Output of a DFT surrogate for real and hypothetical materials (not first-principles results):

With ML-vdW-DF3-opt2, we obtain for a (0001)-oriented surface of Pb₂NbS₂ (P6₃/mmc, No. 194) a WF of 3.56 eV.
With ML-r2SCAN+rVV10, we obtain for a (312)-oriented surface of Ac₃RuN₄Cl (I4/mcm, No. 140) a WF of 2.63 eV.
With ML-r2SCAN, we obtain for a (0001)-oriented surface of GdMg₂Ni₄B₃P (P-3m1, No. 164) a WF of 3.68 eV.
Calculations on a (001)-oriented surface of Ag₆AlSb (P4/mmm, No. 123) with ML-r2SCAN+rVV10 yield a WF of 4.56 eV.
Calculations on a (1-10)-oriented surface of CrTa₁₇N₉ (P1, No. 1) with ML-r2SCAN yield a WF of 3.93 eV.
With ML-r2SCAN, we obtain for a (010)-oriented surface of Hf₅Zr₂S₂ (C2/m, No. 12) a WF of 3.53 eV.
Calculations on a (10-14)-oriented surface of Hf₃Zr₂In₂C₂N₂ (R-3m, No. 166) with ML-r2SCAN yield a WF of 3.44 eV.
Calculations on a (0001)-oriented surface of Ti₃C₂P (P6₃/mmc, No. 194) with ML-r2SCAN yield a WF of 5.37 eV.
With ML-r2SCAN, we obtain for the (113) surface of Co2Be9Al (P-4m2) a WF of 4.71 eV.
With ML-r2SCAN, we obtain for a (31-3)-oriented surface of Hf₅Nb₅Mo₂ (C2/m, No. 12) a WF of 4.45 eV.
Calculations on a (10-13)-oriented surface of TbPt₂Sn (P6₃/mmc, No. 194) with ML-r2SCAN yield a WF of 3.75 eV.
Calculations on a (100)-oriented surface of TiTaC₂ (P4/mmm, No. 123) with ML-r2SCAN yield a WF of 3.63 eV.